Estimated by a model fitted to DFT

- α-quartz silicon(IV) oxide, nearest-neighbor O_{i}–F_{O} pair: estimated hybrid DFT (HSE06) (remark: shallow levels aren't counted) (0/−1) level's depth below the conduction band minimum 5.38 eV
- 4H-carborundum, nearest-neighbor S_{Si}–B_{Si} pair: estimated hybrid DFT (HSE06) (remark: shallow levels aren't counted) (+1/0) level's depth below the conduction band minimum 0.8 eV
- BN [F-43m], Na on B's site next to Sr on B's site: ML-predicted hybrid DFT (HSE06) (remark: shallow levels aren't counted) (+1/0) level's depth below the conduction band minimum 4.47 eV
- beta-Ga2O3 [C2/m], Cd on Ga's site next to interstitial F: ML-predicted hybrid DFT (HSE06) (remark: shallow levels aren't counted) (0/−1) level's depth below the conduction band minimum 2.93 eV
- anatase titanium(IV) oxide [I41/amd], nearest-neighbor N_{i}–Ca_{Ti} pair: ML-predicted hybrid DFT (HSE06) (remark: shallow levels aren't counted) (−1/−2) level's depth below the conduction band minimum 1.06 eV
- InGaZnO4 (indium gallium zinc oxide) [P2/m], nearest-neighbor Li_{Ga}–Al_{Zn} pair, ordered mixed crystal: estimated hybrid DFT (HSE06) (remark: shallow levels aren't counted) (0/−1) level's depth below the conduction band minimum 2.21 eV
- wurtzite beryllium monoxide, nearest-neighbor K_{i}–As_{O} pair: ML-predicted hybrid DFT (HSE06) (remark: shallow levels aren't counted) (+4/+3) level's depth below the conduction band minimum 9.3 eV
- baddeleyite-type hafnium dioxide, nearest-neighbor Cr_{i}–In_{Hf} pair: ML-hybrid DFT (HSE06) (remark: shallow levels aren't counted) (0/−1) level's depth below the conduction band minimum 1.64 eV
- alpha-quartz germanium oxide, nearest-neighbor Mn_{i}–N_{O} pair: surrogate hybrid DFT (HSE06) (remark: shallow levels aren't counted) (+2/+1) level's depth below the conduction band minimum 3.75 eV
- HfZrO4 (hafnium zirconate) [Pc], nearest-neighbor N_{O}–Ca_{Hf} pair, ordered mixed crystal: ML-estimated hybrid DFT (HSE06) (remark: shallow levels aren't counted) (0/−1) level's depth below the conduction band minimum 3.32 eV
- antiferrodistortive strontium titanium oxide, nearest-neighbor F_{i}–Li_{Sr} pair: ML-estimated hybrid DFT (HSE06) (remark: shallow levels aren't counted) (0/−1) level's depth below the conduction band minimum 2.69 eV
- cubic gallium monophosphide, nearest-neighbor Hf_{Ga}–F_{P} pair: ML-hybrid DFT (HSE06) (remark: shallow levels aren't counted) (+2/+1) level's depth below the conduction band minimum 1.72 eV
- diamond (carbon), nearest-neighbor K_{i}–Re_{C} pair: ML-predicted hybrid DFT (HSE06) (remark: shallow levels aren't counted) (+1/0) level's depth below the conduction band minimum 1.66 eV